Estimates, from a fitted model

Columns: ML-estimated fundamental band gap [electron volts]; ML-estimated atomic volume Ω [Å³]
Ga3Te0.2Se2.8 2.0 25
Fe0.8Ru0.2Si (No. 198) 0.07 11.6
Na1 P1 S4 Zn1 (No. 82) 3.4 23
Al2 O9 P2 Rb2 7.1 15.4
Er4 Ge2 O7 S3 3.3 14.7
B0.81AsPd0.19 0.9 14.1
C8H10K2Sb2Zn 2.4 14.6
LiAg0.12Cu2.88TiTe4 1.3 25